ML-r²SCAN+rVV10 with HSE06 band edges predicts that K on Ba's site in Ba5Se4S (Immm) (in the growth that favours it most) (remark: further charges may be stable) has a defect formation energy E^f for a mid-gap Fermi level of -0.09 eV.

ML-r2SCAN predicts that trigonal CaSi(PO4)2 (No. 147) has a predicted bandgap energy of 6.64 eV.

an ML model of the study of a defect (r²SCAN, against HSE06's band edges) predicts that Se_i in orthorhombic MgGeAsP (No. 24) (remark: further charges may be stable) has an energy of formation of the defect with the Fermi energy at the gap centre, in the growth limit that favours it of 2.88 eV.

ML-r2SCAN gives CsKPdTe2 (Imm2) an electron band mass of 0.59 m0.

ML-r2SCAN gives ScRh3 on H-terminated diamond(110) a specific interface energy γi of 0.72 J m⁻².

ML-r2SCAN gives triclinic Na4Y3ScS4O4 (No. 2) a G of 42.0 GPa.

ML-r²SCAN with HSE06 band edges predicts that Al on Si's site in Cu2MgSiSe2S2 (Fmm2) (remark: further charges may be stable) has a (−1/0) defect level above the top of the valence band of 0.14 eV.

ML-r2SCAN gives monoclinic La4Cr6MoO27 (No. 14) (remark: without LO-TO splitting) a maximum zone-center phonon frequency (no LO-TO splitting) of 1039 cm-1.

ML-r2SCAN gives GdAl4AsO10 (Pmn21) a clamped-ion dielectric permittivity ε(∞) of 3.48.

ML-r²SCAN+rVV10 predicts that rhombohedral FrK2Ag3N2 (No. 166) has a hole effective mass of 1.10 m0.

ML-r²SCAN+rVV10 predicts that monoclinic Ho3Sb3Te3P3N7 (No. 14) has a hole effective mass of 0.53 m0.

ML-r²SCAN+rVV10 with HSE06 band edges predicts that the Ta3N5(110) (Cmcm)/CaSc2O4(100) (Pnma) interface has a valence band offset Ev(Ta3N5) − Ev(CaSc2O4) of 1.33 eV.